Surrogate-model predictions

Calculations on interstitial C carrying total charge +2 in ZrO2 (P42/nmc) (tetragonal) with surrogate r2SCAN yield an energy barrier for diffusion (excluding formation) of 1.16 eV.
Calculations on I_As–V_As pair with charge +1 in GaAs (F-43m) (zinc-blende) with ML-predicted r2SCAN yield a migration barrier of 2.86 eV.
With ML-predicted HSE06, we obtain for Co interstitial [+1] in ZnO (wurtzite) a hopping barrier for long-range diffusion of 0.63 eV.
With surrogate HSE06, we obtain for Be at a site normally held by Ga and P substituting for Ga side by side in β-Ga2O3 a binding energy at E_F = mid-gap of 0.95 eV.
Calculations on the B-on-C substitution next to the O_i defect in 3C-SiC (F-43m) with ML-estimated HSE06 yield a charge-neutral pair binding energy of 1.55 eV.
Calculations on interstitial hydrogen paired with an extra, interstitial nickel atom in diamond with ML-estimated HSE06 yield a binding energy (positive if they attract) (H_i(0) + Ni_i(+1) → H_i–Ni_i(+1)) of 1.19 eV.
Calculations on Cu at an interstitial site paired with substitutional W on the Hf site at nearest-neighbour distance in baddeleyite-type HfO2 with ML-estimated HSE06 (remark: shallow levels aren't counted) yield a (-2/-3) level measured from the valence band maximum of 5.36 eV.
With surrogate HSE06, we obtain for a complex of substitutional Cd on the Ga site and a single W atom replacing Ga at nearest-neighbour separation in alpha-GaN a complex binding energy, Cd_Ga(-1) + W_Ga(+1) → Cd_Ga–W_Ga(0) of 0.64 eV.
With ML-HSE06, we obtain for one Mg atom in place of a host Si atom paired with the Sn_Si substitutional defect at nearest-neighbour distance in beta-Si3N4 (P63/m) a fixed-charge binding energy (q = -4) of -1.43 eV.
Calculations on C on Al's site next to In on Al's site in wurtzite AlN (P63mc) with estimated HSE06 (remark: shallow levels aren't counted) yield a distance of the -3/-5 level below the conduction band of 0.04 eV.
Calculations on the first-neighbour pair formed by an extra C atom between lattice sites and one Zr atom in place of a host Si atom in α-quartz SiO2 with ML-HSE06 yield a binding energy evaluated at the conduction band's bottom of 1.09 eV.
With ML-estimated HSE, we obtain for a pair made of an oxygen-on-beryllium antisite defect and the vanadium interstitial in wurtzite beryllium oxide (remark: shallow levels aren't counted) a transition level above valence band (-3/-4) of 9.26 eV.
Calculations on the nearest-neighbour pair of the K-on-Al substitution and one Cu atom in an interstitial position in corundum (Al2O3) with ML-HSE06 (remark: shallow levels aren't counted) yield a (+1/0) level measured from the valence band maximum of 1.62 eV.
With estimated HSE06, we obtain for one Se atom in place of a host Si atom with Cr at an interstitial site as its nearest neighbour in diamond cubic Si (Fd-3m) (remark: shallow levels aren't counted) a transition level above valence band (+1/0) of 1.03 eV.
With estimated HSE06, we obtain for one Hf atom in place of a host La atom immediately neighbouring the Ca-on-Al substitution in rhombohedral LaAlO3 (remark: shallow levels aren't counted) a transition level above valence band (+1/0) of 0.55 eV.
Calculations on a complex of P substituting for Mg and a vacant Mg site in B1 MgO with estimated HSE06 yield a binding energy (positive if they attract) (between neutral defects) of 8.45 eV.